Predictions of a model fitted to DFT for possibly hypothetical materials (not first-principles results).

Ag<sub>2</sub>CdTiS<sub>4</sub> (space group Pmn2<sub>1</sub>), Cd-on-Ti antisite defect (CdTi), in the growth that favours it most; ML-r2SCAN with HSE06 band edges (remark: further charges may be stable); ΔH<sub>f</sub> (E<sub>F</sub> = E<sub>VBM</sub> + E<sub>g</sub>/2): 1.42 eV
Ti<sub>3</sub>O (0001)/WSe<sub>2</sub> (0001) interface; ML-r2SCAN+rVV10 (remark: this method failed a lab check); ideal work of separation (W<sub>sep</sub>): 1.54 J/m^2
SrScTaC5 (space group Pmmn); ML-DFT-HSE06; estimated energy gap: 0.00 eV
InGeVTe<sub>5</sub> (space group P-1); ML-DFT-r2SCAN; effective mass of holes: 1.17 mₑ
CsAuC<sub>2</sub> (space group P3m1), at 300 K; ML-DFT-r2SCAN; lattice contribution to thermal conductivity in the isotopically pure limit: 6.3 W/mK
TiRhPdAl (space group F-43m); ML-DFT-r2SCAN; estimated energy gap: 0.00 eV
Tb<sub>2</sub>Cr<sub>2</sub>In<sub>3</sub>Ir<sub>3</sub>Br<sub>30</sub>(11-20) surface (space group R3m); ML-r2SCAN+rVV10 (remark: 4f levels left out); VBM depth below vacuum: 6.32 eV
VAu on amorphous Al2O3; ML-DFT-r2SCAN (remark: a learned potential made the glass); unrelaxed work of separation: 1.13 J/m^2
K<sub>2</sub>Na<sub>4</sub>H<sub>2</sub>PbO<sub>3</sub>(100) surface (space group Pbcn); ML-r2SCAN+rVV10; VBM depth below vacuum: 3.34 eV
Co<sub>2</sub>LiSb(110) surface (space group Fm-3m); an ML model of the study of adsorption in HSE06 (starting from r2SCAN's structures); ΔE_H* (HSE06): -1.13 eV
1L-PdS<sub>2</sub>/Sn (100); ML-r2SCAN+rVV10; unrelaxed work of separation W<sub>sep</sub>: 0.44 J/m^2
amorphous Nb–Ga (82 at.% Nb and 18 at.% Ga); ML-r2SCAN with HSE06's shift (remark: a learned potential made the glass; this method failed a lab check); estimated Tauc gap energy E<sub>T</sub>: 2.78 eV
CoB (001)/PtP<sub>2</sub> (110) contact; ML-r2SCAN+rVV10 with HSE06 band edges (remark: this method failed a lab check); barrier height Φ<sub>Bn</sub>: 0.99 eV
amorphous Ga–Ge–Te–S (11 at.% Ga, 13 at.% Ge, 39 at.% Te and 37 at.% S); ML-r2SCAN+D3 (remark: a learned potential made the glass); form. energy: -0.20 eV/atom
In5Au15S12O18 (space group P21); ML-DFT-r2SCAN; electronic dielectric constant: 6.00
Ca2IrGe3 (space group P6/mmm); ML-PBEsol+SOC; electrical resistivity at 300 K: 43.1 micro-ohm cm
amorphous Mg<sub>0.46</sub>Si<sub>0.35</sub>Hf<sub>0.19</sub>O<sub>x</sub>; ML-DFT-r2SCAN (remark: a learned potential made the glass); static dielectric constant ε<sub>0</sub>: 9.5
ZnSn2F6 (space group P21/c); ML-DFT-HSE06; estimated energy gap: 5.27 eV
amorphous Al<sub>0.61</sub>K<sub>0.22</sub>Si<sub>0.17</sub>O<sub>x</sub>; ML-r2SCAN with HSE06's shift (remark: a learned potential made the glass; this method failed a lab check); estimated Tauc gap energy E<sub>T</sub>: 5.55 eV
WMo2Mg3Ta (space group P4/mmm), (001) surface; ML-DFT-r2SCAN; surface energy per unit area: 0.72 J/m^2
Li<sub>2</sub>TlBi(111) surface (space group Fm-3m); ML-DFT-r2SCAN; VBM depth below vacuum: 3.64 eV
BiGeTaO<sub>6</sub> (space group P312); ML-DFT-r2SCAN; high-frequency dielectric constant ε<sub>∞</sub> (r2SCAN): 5.05
Ge<sub>3</sub>TiV<sub>4</sub>O<sub>12</sub>N<sub>4</sub> (space group Cm); ML-DFT-HSE06 (remark: without LO-TO splitting); ω<sub>max</sub>(Γ): 1008 cm-1
CuZrGeO<sub>5</sub> (space group P2<sub>1</sub>2<sub>1</sub>2<sub>1</sub>); ML-r2SCAN and HSE06; static dielectric constant κ: 12.8